Estimates, from a fitted model

# ML-estimated band gap [eV]; ML-estimated total thermal conductivity [W/(m K)]; ML-estimated high-frequency dielectric constant; ML-estimated ΔH_f [eV per atom]
AuS2NCl4, 2.42, 1.0, 4.45, -0.08
Fe1.76Ga0.24O3, 2.25, 7.5, 5.8, -1.8
N0.99Ge0.01, 6.28, 1.7, 1.73, 0.19
K3.85Na0.15CdP2, 1.46, 1.3, 4.85, -0.46
NaGdIn4S8, 2.05, 1.3, 6.5, -1.1
SbS2, 1.65, 2.0, 11.3, -0.25
Na2ZnO2, 3.45, 4.5, 2.93, -1.6
Ga1.9Zn0.1O3, 4.97, 9, 3.53, -2.2
B2Te3O8, 3.91, 2.8, 3.98, -1.7
Cs2DyCu3Se4, 1.79, 0.67, 6.0, -1.1
RbBa2P3S10, 3.58, 0.9, 4.35, -1.2
Ga2Ge0.95Sn0.05S, 1.47, 3.2, 10.2, -0.42
Bi1.9Sc0.1Te3, 0.23, 1.2, 32.5, -0.22
Bi2Ag0.001Cu0.009S3, 1.22, 0.8, 13.3, -0.30
GeSrSe2 (Pnma), 1.53, 1.0, 7.9, -1.2
Li6Zr2Tl8Ru3Se17, 0.85, 0.48, 9.3, -0.78
Lu2MnZnO6, 2.17, 2.2, 4.92, -2.9
La3CuGe0.9Si0.1Se7 (P63), 1.96, 0.77, 7.2, -1.6
BaK2GeSe4, 2.77, 1.0, 4.56, -1.4
SrLa2ZnO5, 4.75, 1.9, 4.22, -3.2
Cs2HgS2(H2O)2, 2.95, 0.64, 3.24, -0.9
Li3P0.96As0.04, 1.93, 4.4, 6.1, -0.78
Y(InS2)3, 1.27, 1.3, 7.4, -1.1
Sr3In9SnSb3O22, 3.43, 1.5, 4.18, -2.0